crystal; symmetry; theory; result
orthorhombic Ag2CoW; Amm2; ML-r²SCAN; bare plasma frequency ωpl 3.55 eV
tetragonal Au8Rh3Cu36Al15Y2; P4/mmm; ML-r²SCAN; bare plasma frequency ωpl 4.44 eV
orthorhombic SmHoAs2PdPt; Pnma; ML-r²SCAN; bare plasma frequency ωpl 1.52 eV
orthorhombic Mn3GeC; Cmcm; ML-r²SCAN; bare plasma frequency ωpl 2.64 eV
Sc2VGaC; P4/mmm; ML-r²SCAN; bare plasma frequency ωpl 2.27 eV
AgMn2GeTe4; I-42m; ML-r²SCAN+rVV10; bare plasma frequency ωpl 0.52 eV
In2SiSn3Ge; P-1; ML-r²SCAN; bare plasma frequency ωpl 4.81 eV
hexagonal SmSeIn; P-62m; ML-r²SCAN; bare plasma frequency ωpl 3.10 eV
VInNi2Ir4; C2; ML-r²SCAN; bare plasma frequency ωpl 2.99 eV
monoclinic Zn12Ru7; P2/m; ML-r²SCAN; bare plasma frequency ωpl 3.15 eV
Ni3IrCu2Al3; P-62m; ML-r²SCAN; bare plasma frequency ωpl 4.42 eV
monoclinic GaPt6Ba2Sb; C2/m; ML-r²SCAN; bare plasma frequency ωpl 2.72 eV
SrMgAu2Al; I-4m2; ML-r²SCAN; bare plasma frequency ωpl 5.59 eV
tetragonal Zn3Rh; I4/mmm; ML-r²SCAN; bare plasma frequency ωpl 5.62 eV
monoclinic Ca5B2; C2/c; ML-r²SCAN; bare plasma frequency ωpl 2.02 eV
trigonal Er4Ta3Mg; P3m1; ML-r²SCAN, from the Fermi surface; ⟨ħω_p⟩ 2.67 eV
monoclinic Sc5SbTe5; C2/m; an ML model of the bands' velocities (r²SCAN, with PBEsol's spin-orbit correction); Drude plasma frequency calculated with r2SCAN 2.98 eV
tetragonal BiGa4Sb3; I4/m; ML-r²SCAN; bare plasma frequency ωpl 2.12 eV
cubic AuMgPdO; F-43m; ML-r²SCAN; bare plasma frequency ωpl 5.00 eV
BaLiSe3; P21/m; ML-r²SCAN+rVV10; bare plasma frequency ωpl 3.38 eV
orthorhombic Rh4SnSc2Ge4; Immm; ML-r²SCAN; bare plasma frequency ωpl 3.08 eV
monoclinic Sn6Zn3Zr8Hf7C7; Cm; ML-r²SCAN; Drude plasma frequency calculated with r2SCAN 3.01 eV
monoclinic Cu2Pt2Ti; C2/m; ML-r²SCAN; bare plasma frequency ωpl 4.00 eV
monoclinic Sr3Fe14BAu4; C2/c; ML-r²SCAN; bare plasma frequency ωpl 2.81 eV